Predictions of a model fitted to DFT for possibly hypothetical materials.

Within ML-HSE06, La₂SiO₄ (space group Pc) is found to have a predicted energy band gap of 1.68 eV. Within ML-HSE06, Na₄OBr₂ (space group I4/mmm) is found to have a predicted energy band gap of 3.49 eV. Within ML-HSE06, C₁₀H₁₉Br₂N₃ (space group P2₁) is found to have a predicted energy band gap of 5.00 eV. BaH₂ (space group Fm3̄m) was studied in ML-HSE06, where its predicted energy band gap equals 2.76 eV. Within ML-HSE06, KTlMg₂F₆ (space group P4/mmm) is found to have a predicted energy band gap of 5.95 eV. AgSrBrCl₄ (space group Pnma) was studied in ML-HSEsol, where its predicted energy band gap equals 1.71 eV. Within ML-DD-RSH-CAM with spin-orbit coupling, Al₁₂SnBi₂O₂₃ (space group I23) is found to have a predicted energy band gap of 5.76 eV. C₉H₈Se₂O₂S (space group P2₁) was studied in ML-HSE06, where its predicted energy band gap equals 3.31 eV. Within ML-evGW0, HgZn11Al4S16Cl4 (space group P-4) is found to have a predicted energy band gap of 4.04 eV. Bi₂B₄Te₃O₁₈ (space group P2₁2₁2₁) was studied in ML-HSE06, where its predicted energy band gap equals 4.51 eV. Bi3MgAlS7 (space group P63) was studied in ML-HSEsol, where its predicted energy band gap equals 2.34 eV. RbSn₂(AsO₄)₃ (space group R3̄c) was studied in ML-HSE06, where its predicted energy band gap equals 4.23 eV.